- CuNiTa (I$\bar{4}$, no. 82): ML-DFT-r2SCAN ρλ product along the least favorable axis 20.2 ×10⁻¹⁶ Ω m²
- Au2Si3Bi (R-3m): ML-DFT-r2SCAN ρλ product along the least favorable axis 26.5 ×10⁻¹⁶ Ω m²
- Ru$_3$Co$_3$Ta$_2$ (Pmmm, no. 47): ML-DFT-r2SCAN ρλ product along the least favorable axis 13.9 ×10⁻¹⁶ Ω m²
- Pt$_2$Fe$_6$Rh$_3$ (P$\bar{1}$, no. 2): ML-DFT-r2SCAN ρλ product along the least favorable axis 17.7 ×10⁻¹⁶ Ω m²
- Ni$_3$Tb$_2$Si$_5$ (Ibam, no. 72): ML-DFT-r2SCAN ρλ product along the least favorable axis 34.3 ×10⁻¹⁶ Ω m²
- AlGa$_3$Mg$_3$ (C2/m, no. 12): ML-DFT-r2SCAN ρλ product along the least favorable axis 28.2 ×10⁻¹⁶ Ω m²
- Pd$_2$GeS$_3$ (P$\bar{3}$m1, no. 164): ML-DFT-r2SCAN ρλ product along the least favorable axis 28.3 ×10⁻¹⁶ Ω m²
- NiIrGaTc (P4mm): ML-DFT-r2SCAN ρλ product along the least favorable axis 15.8 ×10⁻¹⁶ Ω m²
- GaCdS (Pm, no. 6): ML-r2SCAN+rVV10 ρλ product along the least favorable axis 301 ×10⁻¹⁶ Ω m²
- YbMg3Bi3 (R-3): ML-r2SCAN+rVV10 ρλ product along the least favorable axis 205 ×10⁻¹⁶ Ω m²
- Ni$_3$CaBa (I4/mmm, no. 139): ML-DFT-r2SCAN ρλ product along the least favorable axis 47.1 ×10⁻¹⁶ Ω m²
- Al$_2$Co$_3$Fe (P$\bar{3}$m1, no. 164): ML-DFT-r2SCAN ρλ product along the least favorable axis 26.6 ×10⁻¹⁶ Ω m²
- Fe$_3$SiNi$_3$Ir$_7$Pt$_3$ (Immm, no. 71): ML-DFT-r2SCAN ρλ product along the least favorable axis 26.4 ×10⁻¹⁶ Ω m²
- InPd$_3$Y$_2$ (P3m1, no. 156): ML-DFT-r2SCAN ρλ product along the least favorable axis 22.1 ×10⁻¹⁶ Ω m²
- MgYSi$_2$ (I4$_1$/amd, no. 141): ML-DFT-r2SCAN ρλ product along the least favorable axis 53 ×10⁻¹⁶ Ω m²
- InPt$_2$Ca (R$\bar{3}$m, no. 166): ML-DFT-r2SCAN ρλ product along the least favorable axis 20.7 ×10⁻¹⁶ Ω m²
- Nb$_6$RhCo$_2$ (C2/m, no. 12): ML-DFT-r2SCAN ρλ product along the least favorable axis 19.0 ×10⁻¹⁶ Ω m²
- Ga$_2$Ni$_4$TaMg (P4/mmm, no. 123): ML-DFT-r2SCAN ρλ product along the least favorable axis 13.2 ×10⁻¹⁶ Ω m²
- Ga$_4$PdMg$_5$ (P4/mmm, no. 123): ML-DFT-r2SCAN ρλ product along the least favorable axis 11.3 ×10⁻¹⁶ Ω m²
- AlTi$_4$Si$_3$ (P6$_3$/mmc, no. 194): ML-DFT-r2SCAN ρλ product along the least favorable axis 27.0 ×10⁻¹⁶ Ω m²
- LuIn7Sn3Pt2Au3 (P1): ML-DFT-r2SCAN ρλ product along the least favorable axis 28.2 ×10⁻¹⁶ Ω m²
- La2CoNC (Pm): ML-DFT-r2SCAN ρλ product along the least favorable axis 96 ×10⁻¹⁶ Ω m²
- SnGaSr$_2$N (P2$_1$/m, no. 11): ML-r2SCAN+rVV10 ρλ product along the least favorable axis 666 ×10⁻¹⁶ Ω m²
- La2Pd9Al16 (Immm): ML-DFT-r2SCAN ρλ product along the least favorable axis 52 ×10⁻¹⁶ Ω m²